Learned estimates of DFT results for materials that may not exist (not first-principles results):

With ML-r²SCAN+U, we obtain for Nd2Sc2AgSnO9 in P-1 an elastic stiffness constant C11 of 259 GPa.